Te6MoIr3W5 in I4/mmm, no. 139 by ML-r²SCAN+rVV10 => intensity reflection coefficient at 633 nm 46.2 %
Zr9TaCoNi11Ir3 in Pm by ML-DFT (r2SCAN) => intensity reflection coefficient at 633 nm 56.0 %
Cs2Zr7Ti7Si15 in C2/m, no. 12 by ML-DFT (r2SCAN) => intensity reflection coefficient at 633 nm 47.8 %
SrMn3V8FeSi8 in P3m1, no. 156 by ML-DFT (r2SCAN) => intensity reflection coefficient at 633 nm 52.1 %
Sc6CoZn5 in Cmmm, no. 65 by ML-DFT (r2SCAN) => intensity reflection coefficient at 633 nm 46.9 %
Cu4Ir2Ge in Cmmm, no. 65 by ML-DFT (r2SCAN) => intensity reflection coefficient at 633 nm 59.0 %
Ta3CaRh in I4mm, no. 107 by ML-DFT (r2SCAN) => intensity reflection coefficient at 633 nm 55.7 %
Ni6SiSn2 in Immm, no. 71 by ML-DFT (r2SCAN) => intensity reflection coefficient at 633 nm 59.1 %
KNi10P6 in Pnma, no. 62 by ML-DFT (r2SCAN) => intensity reflection coefficient at 633 nm 55.5 %
Rh5Ni3 in Cmmm, no. 65 by ML-DFT (r2SCAN) => intensity reflection coefficient at 633 nm 78.1 %
ScTi2ZnC in P4/mmm, no. 123 by ML-DFT (r2SCAN) => intensity reflection coefficient at 633 nm 49.7 %
CaYFeCo5Ni8 in P1 by ML-DFT (r2SCAN) => intensity reflection coefficient at 633 nm 63.2 %
HfFeCo4 in F-43m, no. 216 by ML-DFT (r2SCAN) => intensity reflection coefficient at 633 nm 61.5 %
Pd6Te5Sn in P2/m by ML-DFT (r2SCAN) => intensity reflection coefficient at 633 nm 67.1 %
CaMg2Pd2Sn2 in R-3m by ML-DFT (r2SCAN) => intensity reflection coefficient at 633 nm 62.0 %
Zr2PSi in P2_1/m, no. 11 by ML-DFT (r2SCAN) => intensity reflection coefficient at 633 nm 49.1 %